Rough figures, taken from calculations and perturbed at random

Within approximate HSE06, the N-on-O substitution in the first coordination shell of La substituting for Zr in monoclinic ZrO2 [P21/c] is found to have a binding energy, neutral complex from neutral partners of 2.32 eV.
Substitutional Li on the Ga sublattice next to a Zn_Ga substitution in wurtzite GaN was studied in approximate HSE06, where its charge-conserving binding energy for Li_Ga(0) + Zn_Ga(-1) → Li_Ga–Zn_Ga(-1) equals 0.29 eV.
Within approximate HSE06, the Sr_Hf substitutional defect and the F-on-O substitution side by side in monoclinic HfO2 (remark: the host may rearrange around F_O–Sr_Hf(+2); a lower state of F_O–Sr_Hf(+2) may be missing; the host may rearrange around Sr_Hf(+1)) is found to have a binding energy (positive if they attract) (F_O(+1) + Sr_Hf(+1) → F_O–Sr_Hf(+2)) of 0.12 eV.
A vacant tungsten site paired with a hydrogen interstitial in 2H-WSe2 was studied in approximate HSE06, where its binding energy (positive if they attract) (v_W(-2) + H_i(+1) → v_W–H_i(-1)) equals 1.59 eV.
A nearest-neighbor pair of Ti replacing a Ga atom and a S_O substitution in monoclinic Ga2O3 was studied in approximate HSE06 (remark: S_O–Ti_Ga(+5) may not be converged; S_O(+4) may not be converged; the host may rearrange around S_O(+4)), where its energy lowering upon pairing, S_O(+4) + Ti_Ga(+1) → S_O–Ti_Ga(+5) equals -0.88 eV.
An empty Hf lattice site and a single H interstitial side by side in Hf0.5Zr0.5O2 in hafnia's polar orthorhombic form, with Hf and Zr in alternate (001) planes was studied in approximate HSE06 (remark: v_Hf–H_i(-5) may not be converged; v_Hf can rearrange into a lower defect), where its complex binding energy, v_Hf(-4) + H_i(-1) → v_Hf–H_i(-5) equals -0.06 eV.
A complex of the C_O substitutional defect and Y substituting for Al at nearest-neighbour separation in alpha-Al2O3 [R-3c] was studied in approximate HSE06, where its fixed-charge binding energy (q = 0) equals 0.54 eV.
Within approximate HSE06, Be on the Al site next to Y at an Al site in wurtzite AlN is found to have a binding energy of the complex formed via Be_Al(0) + Y_Al(0) → Be_Al–Y_Al(0) of 0.56 eV.
Within approximate HSE06, Sn on Ga's site next to interstitial F in InGaZnO4 [P2/m] (an ordered alloy) (remark: F_i can rearrange into a lower defect) is found to have a binding energy for all-neutral constituents of 3.37 eV.
A nearest-neighbor pair of an extra, interstitial H atom and Si in place of one Sc atom in cubic Sc2O3 [Ia-3] was studied in approximate HSE06, where its binding energy of the -2 complex equals -0.55 eV.